Machine-learning estimates, not calculations

crystal, space group, system, theory, result
beta-Ga2O3, C2/m, C_O-Ni_i pair, estimated HSE06, defect-pair binding energy for C_O(+2) + Ni_i(+2) → C_O–Ni_i(+4) -0.55 eV
monoclinic HfO2, P21/c, fluorine atom occupying an oxygen site paired with lithium on the hafnium site, estimated HSE06, stabilization energy of the pair in F_O(+1) + Li_Hf(+1) → F_O–Li_Hf(+2) 0.2 eV
4H-SiC, P63mc, substitutional O on the Si site and the Be-on-C substitution on neighbouring sites, ML-HSE06, binding energy (positive if they attract) (Be_C(0) + O_Si(+1) → Be_C–O_Si(+1)) 3.56 eV
α-Al2O3, -, C on O's site next to interstitial N, estimated HSE06, energy released by the reaction C_O(-2) + N_i(-1) → C_O–N_i(-3) -0.17 eV
α-quartz SiO2, -, As on the O sublattice immediately neighbouring the O interstitial, ML-HSE06, binding energy of the pair in charge state +3 4.3 eV
diamond cubic Si, -, F_Si-Pd_Si pair, surrogate HSE06, reaction energy gain for F_Si(0) + Pd_Si(-1) → F_Si–Pd_Si(-1) 2.25 eV
quartz-type GeO2, -, nearest-neighbour configuration of substitutional In on the Ge site and a single In atom replacing Ge, estimated HSE06, binding energy for In_Ge(-1) + In_Ge(0) → In_Ge–In_Ge(-1) 0.53 eV
CuAu-type InGaAs2, -, "Mg on In's site next to interstitial Mn, an ordered alloy", ML-HSE06, charge-conserving binding energy for Mg_In(-1) + Mn_i(+1) → Mg_In–Mn_i(0) 0.58 eV